Formula; Space group; Case; Method; Remark; Result
Cu₃O₂(BO₃); P2₁/c; (101̄)-oriented surface; ML-r²SCAN+U+rVV10; -; E_surf 1.09 J m⁻²
GaAs0.6875Sb0.3125/Al0.875Ga0.125As0.4375Sb0.5625 on InP(001); -; -; ML-HSE06 with spin–orbit coupling; this method failed a lab check; valence band lineup (GaAs₀.₆₈₇₅Sb₀.₃₁₂₅ measured from Al₀.₈₇₅Ga₀.₁₂₅As₀.₄₃₇₅Sb₀.₅₆₂₅) 0.28 eV